Q: What does ML-r2SCAN give for Sr2VO3N (#62)?
A: The optical dielectric constant is 4.1.

Task: estimate the ML-r2SCAN result for C8H8ClNO6 (#2).
Answer: electronic part of the relative permittivity at the r²SCAN level 2.8

Task: estimate the ML-r²SCAN and HSE06 result for AlCrN2 (#166).
Answer: optical dielectric constant 6.9

Task: estimate the ML-r2SCAN result for LiSnSe2 (P-1).
Answer: optical dielectric constant 7.0

Q: What does ML-r²SCAN+U and HSE06 give for SeCoF5 (#15)?
A: The optical dielectric constant is 2.5.

Q: What does ML-HSEsol give for Ca3CdS4 (#166)?
A: The optical dielectric constant is 5.0.

Task: estimate the ML-HSE06 result for InGa3S5 (#2).
Answer: optical dielectric constant 5.7

Q: What does ML-r2SCAN give for Ag2Mg2Br3Cl3 (#146)?
A: The electronic part of the relative permittivity at the r²SCAN level is 3.4.

Q: What does ML-HSE06, on the structure from r²SCAN give for SrRuH8 (#119)?
A: The ε_∞ (HSE06) is 3.6.

Task: estimate the ML-r2SCAN result for ZrTiCo2Sb2 (Pm).
Answer: electronic part of the relative permittivity at the r²SCAN level 19

Task: estimate the ML-r²SCAN+U and HSE06 result for FeSbO4 (I41).
Answer: optical dielectric constant 4.3

Q: What does ML-r2SCAN give for Re12Po2Se11S11 (P31m)?
A: The electronic part of the relative permittivity at the r²SCAN level is 11.

Task: estimate the ML-HSE06 result for SrCuSiSe3 (#176).
Answer: optical dielectric constant 5.8

Q: What does ML-HSE06 give for Be2CaO3 (#164)?
A: The optical dielectric constant is 3.0.

Task: estimate the ML-r²SCAN+U+rVV10 and HSE06 result for RbNiBr3 (#194).
Answer: optical dielectric constant 3.4

Q: What does ML-HSE06 give for La2Sc4O9 (#155)?
A: The optical dielectric constant is 4.1.

Q: What does ML-r²SCAN and r²SCAN+rVV10 give for Ga2SbAs (#115)?
A: The optical dielectric constant is 14.

Q: What does ML-r2SCAN give for ThGeS4 (#14)?
A: The electronic part of the relative permittivity at the r²SCAN level is 6.7.

Task: estimate the ML-HSE06 result for SrAg2SnSeS3 (#1).
Answer: optical dielectric constant 6.1

Task: estimate the ML-r2SCAN result for MgV2O6 (#12).
Answer: electronic part of the relative permittivity at the r²SCAN level 4.5

Q: What does ML-r2SCAN give for BaAl2Se4 (I422)?
A: The electronic part of the relative permittivity at the r²SCAN level is 4.7.

Q: What does ML-r²SCAN and r²SCAN+rVV10 give for Sr3Te2Se (Immm)?
A: The optical dielectric constant is 5.2.

Task: estimate the ML-HSE06 result for Cu2GaBSe4 (#82).
Answer: optical dielectric constant 7.8

Task: estimate the ML-HSE06 result for GePdTeO6 (#163).
Answer: optical dielectric constant 4.6